Estimated by a model fitted to DFT

crystal	functional	remark	work of separation W_sep [J m⁻²]
hexagonal Mg(0001) on top of rhombohedral TlErS2(0001)	ML-r2SCAN+rVV10	this method failed a lab check: work of separation	0.33
trigonal HfS2(0001) on top of cubic PbTe(100)	ML-r2SCAN+rVV10	-	0.33
hexagonal Hf5Ge3(0001) on top of hexagonal SrAgP(10-10)	ML-r2SCAN+rVV10	this method failed a lab check: work of separation	1.79
Ni(111)/Mo5Si3(101)	ML-r2SCAN+rVV10	this method has passed no lab check, and failed one on pairs that react	4.26
P-3m1 Ta2C(01-11) on C2/m Pt3Si(10-1)	ML-r2SCAN+rVV10	-	3.66
Pm-3m LaMg(110) on Fm-3m Co2FeSi(110)	ML-r2SCAN+rVV10	-	3
F-43m InP(100) on R-3m CuInO2(11-20)	ML-r2SCAN+rVV10	-	1.24
I4/mmm Gd2BiO2(101) on Pcca BiGaO3(001)	ML-r2SCAN+rVV10	this method failed a lab check: work of separation	1.36
hexagonal Ti(10-10) on top of tetragonal ZrSiS(001)	ML-r2SCAN+rVV10	-	2.75
cubic Ba3SnO(110) on top of cubic LaMg2(110)	ML-r2SCAN+rVV10	-	0.84
tetragonal TiAl(101) on top of tetragonal KAlF4(102)	ML-r2SCAN+rVV10	this method failed a lab check: work of separation	0.6
rhombohedral Bi(0001) on top of orthorhombic Cu3Ge(100)	ML-r2SCAN+rVV10	-	0.91
hexagonal Ta4AlC3(0001) on top of TiSi2(010) [Cmcm]	ML-r2SCAN+rVV10	-	4.39
Pm-3m ScAl3(111) on P-4m2 AlGaAs2(100) [zincblende (110)]	ML-r2SCAN+rVV10	this method failed a lab check: work of separation	1.47
I4/mmm NbPd3(001) on Pm-3m TiIr3(110)	ML-r2SCAN+rVV10	-	5.87
cubic GeTe(110) on top of cubic InAs(100)	ML-r2SCAN+rVV10	-	0.52